Neural-network predictions for known or invented materials (not first-principles results):

Task: estimate the ML-r²SCAN+D3 result for a-Se43Ge40Ga12S5 (remark: a learned potential made the glass).
Answer: ΔE_form -0.22 eV/atom

Q: What does ML-DFT (r2SCAN) give for a-Al2O3-SiO2 (40.8 mol% Al2O3, balance SiO2) (remark: a learned potential made the glass)?
A: The ΔE_form is -3.02 eV/atom.

Task: estimate the ML-r²SCAN+D3 result for a-Se43As32Te16Sb9 (remark: a learned potential made the glass).
Answer: ΔE_form -0.01 eV/atom

Task: estimate the ML-DFT (r2SCAN) result for a-Al2O3-SiO2-La2O3 (41.8 mol% Al2O3 and 7.5 mol% La2O3, balance SiO2) (remark: a learned potential made the glass).
Answer: ΔE_form -3.12 eV/atom

Q: What does ML-DFT (r2SCAN) give for a-Si0.59Ta0.28Al0.13O1.89N0.12 (remark: a learned potential made the glass)?
A: The ΔE_form is -2.80 eV/atom.

Q: What does ML-DFT (r2SCAN) give for a-Si0.52Sc0.48O1.35N0.28 (remark: a learned potential made the glass)?
A: The ΔE_form is -2.92 eV/atom.

Task: estimate the ML-DFT (r2SCAN) result for a-Si0.57Sc0.35Al0.08O1.23N0.37 (remark: a learned potential made the glass).
Answer: ΔE_form -2.71 eV/atom

Q: What does ML-DFT (r2SCAN) give for amorphous Si37Ta37Y26 oxide (remark: a learned potential made the glass)?
A: The ΔE_form is -3.15 eV/atom.

Q: What does ML-DFT (r2SCAN) give for amorphous Si90Sc10 oxynitride with 9% N (remark: a learned potential made the glass)?
A: The ΔE_form is -2.77 eV/atom.

Task: estimate the ML-DFT (r2SCAN) result for amorphous La2O3/Y2O3-doped SiO2 (17.4 mol% La2O3 and 2.4 mol% Y2O3) (remark: a learned potential made the glass).
Answer: ΔE_form -3.20 eV/atom

Task: estimate the ML-DFT (r2SCAN) result for a-Ta2O5-SiO2-Sc2O3 (27.1 mol% Ta2O5 and 23.3 mol% Sc2O3, balance SiO2) (remark: a learned potential made the glass).
Answer: ΔE_form -3.14 eV/atom

Task: estimate the ML-r²SCAN+D3 result for a-Te69Ge20Si11 (remark: a learned potential made the glass).
Answer: ΔE_form 0.05 eV/atom

Q: What does ML-DFT (r2SCAN) give for a-SiO2-Al2O3-TiO2 (21.8 mol% TiO2 and 14.9 mol% Al2O3, balance SiO2) (remark: a learned potential made the glass)?
A: The ΔE_form is -2.99 eV/atom.

Q: What does ML-r²SCAN+D3 give for amorphous Ge16Sb4Te61Se19 (remark: a learned potential made the glass)?
A: The ΔE_form is 0.02 eV/atom.

Task: estimate the ML-DFT (r2SCAN) result for amorphous La2O3-doped SiO2 (24.2 mol% La2O3) (remark: a learned potential made the glass).
Answer: ΔE_form -3.26 eV/atom

Task: estimate the ML-DFT (r2SCAN) result for amorphous Sr46Al43As11 oxide (remark: a learned potential made the glass).
Answer: ΔE_form -3.06 eV/atom

Task: estimate the ML-DFT (r2SCAN) result for amorphous Se82Al18 oxynitride with 22% N (remark: a learned potential made the glass).
Answer: ΔE_form -1.50 eV/atom

Q: What does ML-DFT (r2SCAN) give for a-Al2O3-SiO2-Ta2O5 (37.5 mol% Al2O3 and 9.6 mol% Ta2O5, balance SiO2) (remark: a learned potential made the glass)?
A: The ΔE_form is -3.00 eV/atom.

Task: estimate the ML-r²SCAN+D3 result for a-Ge54Se37Si9 (remark: a learned potential made the glass).
Answer: ΔE_form -0.07 eV/atom

Q: What does ML-r²SCAN+D3 give for a-Si40S37Sb23 (remark: a learned potential made the glass)?
A: The ΔE_form is -0.23 eV/atom.

Q: What does ML-r²SCAN+D3 give for a-Te53Si17Ge13As10Se7 (remark: a learned potential made the glass)?
A: The ΔE_form is 0.02 eV/atom.

Q: What does ML-DFT (r2SCAN) give for a-Te0.56Al0.39Ti0.05O1.1N0.47 (remark: a learned potential made the glass)?
A: The ΔE_form is -1.67 eV/atom.

Q: What does ML-DFT (r2SCAN) give for amorphous MgO/La2O3-doped SiO2 (8.3 mol% MgO and 3.6 mol% La2O3) (remark: a learned potential made the glass)?
A: The ΔE_form is -2.97 eV/atom.

Task: estimate the ML-DFT (r2SCAN) result for amorphous Si84Mo9Mg7 oxynitride with 33% N (remark: a learned potential made the glass).
Answer: ΔE_form -2.18 eV/atom

Task: estimate the ML-DFT (r2SCAN) result for a-Si0.75Sr0.14Y0.11O1.31N0.33 (remark: a learned potential made the glass).
Answer: ΔE_form -2.66 eV/atom

Task: estimate the ML-DFT (r2SCAN) result for a-La0.7Si0.3O1.06N0.39 (remark: a learned potential made the glass).
Answer: ΔE_form -2.85 eV/atom

Q: What does ML-DFT (r2SCAN) give for a-Si0.64Sc0.36O1.01N0.54 (remark: a learned potential made the glass)?
A: The ΔE_form is -2.47 eV/atom.

Task: estimate the ML-DFT (r2SCAN) result for a-SiO2-MgO (27 mol% MgO, balance SiO2) (remark: a learned potential made the glass).
Answer: ΔE_form -2.91 eV/atom

Task: estimate the ML-r²SCAN+D3 result for a-Ga65S26As9 (remark: a learned potential made the glass).
Answer: ΔE_form -0.46 eV/atom

Q: What does ML-DFT (r2SCAN) give for a-SiO2-Ta2O5-Sc2O3 (23.3 mol% Ta2O5 and 2.5 mol% Sc2O3, balance SiO2) (remark: a learned potential made the glass)?
A: The ΔE_form is -2.95 eV/atom.

Q: What does ML-DFT (r2SCAN) give for amorphous SrO-doped Ta2O5 (16.5 mol% SrO) (remark: a learned potential made the glass)?
A: The ΔE_form is -2.87 eV/atom.

Q: What does ML-DFT (r2SCAN) give for amorphous Ta42Si39La19 oxynitride with 40% N (remark: a learned potential made the glass)?
A: The ΔE_form is -2.28 eV/atom.